Estimates for ideal, clean interfaces

Pnnm Ti2Se(110) on P-3m1 Nd2O3(0001) by ML-predicted r2SCAN+rVV10 (remark: this method failed a lab check: work of separation) → W$_{sep}$ 1.85 J/m^2
Fm-3m Ir(111) on Pm-3m LaPd3(111) by ML-predicted r2SCAN+rVV10 → W$_{sep}$ 3.45 J/m^2
Co (0001)/Pd-terminated delafossite-structured PdCoO$_2$ (0001) stack by ML-predicted r2SCAN+rVV10 (remark: this method has passed no lab check, and failed one on pairs that react) → W$_{sep}$ 4.91 J/m^2
Sb (0001)/Nb-terminated 211 MAX-structured Nb$_2$AlC (0001) stack by ML-predicted r2SCAN+rVV10 (remark: this method has passed no lab check, and failed one on pairs that react) → W$_{sep}$ 2.22 J/m^2
trigonal Ti$_3$O (10$\bar{1}$0)/cubic Ge (111) junction by ML-predicted r2SCAN+rVV10 (remark: this method failed a lab check: work of separation) → W$_{sep}$ 3.01 J/m^2
rhombohedral Ni$_3$C (11$\bar{2}$3)/hexagonal Mg (0001) junction by ML-predicted r2SCAN+rVV10 → W$_{sep}$ 2.88 J/m^2
trigonal SiTe$_2$ (10$\bar{1}$0)/hexagonal FeSn (20$\bar{2}$1) junction by ML-predicted r2SCAN+rVV10 → W$_{sep}$ 1.31 J/m^2
hexagonal Pt$_2$Ge (11$\bar{2}$1)/fcc Rh (100) junction by ML-predicted r2SCAN+rVV10 → W$_{sep}$ 3.83 J/m^2
I4/mmm In(110) on Cmcm TiSi2(021) by ML-predicted r2SCAN+rVV10 → W$_{sep}$ 1.37 J/m^2
P63/mmc Ti2InN(10-10) on Im-3m Ta(100) by ML-predicted r2SCAN+rVV10 → W$_{sep}$ 2.44 J/m^2
hexagonal Sr (0001)/tetragonal ZrO$_2$ (100) junction by ML-predicted r2SCAN+rVV10 (remark: this method failed a lab check: work of separation) → W$_{sep}$ 1.3 J/m^2
Cmc21 Cs2Se3(110) on R-3m KDyS2(0001) by ML-predicted r2SCAN+rVV10 → W$_{sep}$ 0.4 J/m^2
Ca (001)/Ta-terminated ε-Fe2N-structured Ta$_2$N (0001) stack by ML-predicted r2SCAN+rVV10 (remark: this method has passed no lab check, and failed one on pairs that react) → W$_{sep}$ 2.35 J/m^2
α-Ga (111)/tetragonal YPO$_4$ (100) junction by ML-predicted r2SCAN+rVV10 (remark: this method failed a lab check: work of separation) → W$_{sep}$ 0.62 J/m^2
wolframite InNbO$_4$ (110)/tetragonal InGaAs$_2$ (100) [zincblende (110)] junction by ML-predicted r2SCAN+rVV10 → W$_{sep}$ 0.67 J/m^2
Fm-3m Ir(100) on R-3c Ti2O3(11-20) by ML-predicted r2SCAN+rVV10 → W$_{sep}$ 3.12 J/m^2